Surrogate-model predictions

ML-predicted r²SCAN+rVV10 gives Fm-3m HfC(100) on Cmc21 MoP2(010) a work of separation (WoS) of 1.8 J/m2.
ML-predicted r²SCAN+rVV10 predicts that hexagonal Ru(0001) grown on orthorhombic InPO4(001) (remark: this method failed a lab check: work of separation) has a work of separation (WoS) of 1.66 J/m2.
ML-predicted r²SCAN+rVV10 predicts that Sn(100) on HfO2(111) (baddeleyite structure) (remark: this method failed a lab check: a work of adhesion's change between two substrates) has an interfacial cleavage energy of 0.48 J/m2.
ML-predicted r²SCAN+rVV10 gives cubic Nb3Pt(110) grown on TaN(10-10) [P-62m] a work of separation (WoS) of 4.53 J/m2.
ML-predicted r²SCAN+rVV10 predicts that a RuAl(110)/LiCl(110) (rock salt type) stack (remark: this method failed a lab check: a work of adhesion's change between two substrates) has an interfacial cleavage energy of 0.62 J/m2.
ML-predicted r²SCAN+rVV10 predicts that cubic Ir(110) grown on rhombohedral LaCuO3(11-20) has a work of separation (WoS) of 3.18 J/m2.
ML-predicted r²SCAN+rVV10 predicts that L12 ThRh3(100) grown on tetragonal Co2B(110) has a work of separation (WoS) of 4.68 J/m2.
ML-predicted r²SCAN+rVV10 predicts that orthorhombic LaInO3(100) grown on cubic Li2S(110) has a work of separation (WoS) of 1.24 J/m2.
ML-predicted r²SCAN+rVV10 gives orthorhombic Sr3GeO(010) grown on scheelite CaWO4(001) a work of separation (WoS) of 1.05 J/m2.
ML-predicted r²SCAN+rVV10 predicts that Cmcm CrB(111) on P213 PtAl(100) has a work of separation (WoS) of 2.95 J/m2.
ML-predicted r²SCAN+rVV10 gives P-6m2 NbN(10-10) on I41/amd Mo2N(101) a work of separation (WoS) of 3.35 J/m2.
ML-predicted r²SCAN+rVV10 predicts that tetragonal Ba2SnO4(001) grown on tetragonal BaWO4(001) has a work of separation (WoS) of 0.58 J/m2.
ML-predicted r²SCAN+rVV10 predicts that cubic Sc3InN(110) grown on B20 PdGa(110) has a work of separation (WoS) of 3.03 J/m2.
ML-predicted r²SCAN+rVV10 predicts that Fm-3m Th(100) on Immm RbO(013) (remark: this method failed a lab check: work of separation) has a work of separation (WoS) of 0.52 J/m2.
ML-predicted r²SCAN+rVV10 gives bcc Ta(100) grown on tetragonal Ti4O5(101) a work of separation (WoS) of 3.66 J/m2.
ML-predicted r²SCAN+rVV10 gives cubic ScSe(100) grown on fcc Au(110) a work of separation (WoS) of 1.86 J/m2.
ML-predicted r²SCAN+rVV10 predicts that cubic Ni3Ge(111) grown on trigonal MgBe2N2(0001) (remark: this method failed a lab check: work of separation) has a work of separation (WoS) of 1.29 J/m2.
ML-predicted r²SCAN+rVV10 gives cubic MgAu(100) grown on cubic MgPd(111) a work of separation (WoS) of 2.53 J/m2.
ML-predicted r²SCAN+rVV10 gives C2/m TaSb2(001) on Fm-3m Ni(111) a work of separation (WoS) of 3.81 J/m2.
ML-predicted r²SCAN+rVV10 predicts that I4/mmm Gd2BiO2(001) on Fd-3m C(100) (remark: this method failed a lab check: work of separation) has a work of separation (WoS) of 3.8 J/m2.
ML-predicted r²SCAN+rVV10 gives Pm-3m TiRu(111) on Cmcm NiB(110) a work of separation (WoS) of 4.82 J/m2.
ML-predicted r²SCAN+rVV10 gives orthorhombic HfSi2(001) grown on cubic Ir3Ge7(110) a work of separation (WoS) of 2.57 J/m2.
ML-predicted r²SCAN+rVV10 predicts that fcc Ag(111) grown on β-FeSi2(110) (remark: this method failed a lab check: work of separation) has a work of separation (WoS) of 2.28 J/m2.
ML-predicted r²SCAN+rVV10 gives orthorhombic Cu2GeTe3(010) grown on tetragonal PrOBr(001) (remark: this method failed a lab check: work of separation) a work of separation (WoS) of 0.21 J/m2.
ML-predicted r²SCAN+rVV10 gives hexagonal MoN(10-10) grown on PbFCl-type LaSF(001) (remark: this method failed a lab check: work of separation) a work of separation (WoS) of 1.09 J/m2.
ML-predicted r²SCAN+rVV10 gives C15 YRh2(111) grown on orthorhombic PtGe2(101) a work of separation (WoS) of 3.28 J/m2.
ML-predicted r²SCAN+rVV10 predicts that cubic ScAl3(110) grown on orthorhombic ScAlO3(001) (remark: this method failed a lab check: work of separation) has a work of separation (WoS) of 1.83 J/m2.
ML-predicted r²SCAN+rVV10 predicts that P-62m TaN(10-11) on P21/c Ca3WO6(010) (remark: this method failed a lab check: work of separation) has a work of separation (WoS) of 2.2 J/m2.
ML-predicted r²SCAN+rVV10 gives L10 MnPt(110) grown on orthorhombic Pt3Ge2(001) a work of separation (WoS) of 2.77 J/m2.
ML-predicted r²SCAN+rVV10 predicts that cubic SrHg(110) grown on orthorhombic SrHfO3(010) (remark: this method failed a lab check: work of separation) has a work of separation (WoS) of 1.15 J/m2.
ML-predicted r²SCAN+rVV10 predicts that rutile RuO2(101) grown on hexagonal NdGa2(0001) has a work of separation (WoS) of 4.26 J/m2.
ML-predicted r²SCAN+rVV10 gives CsCl-type NdZn(110) grown on γ-Sr2GeSe4(100) (remark: this method failed a lab check: work of separation) a work of separation (WoS) of 1.36 J/m2.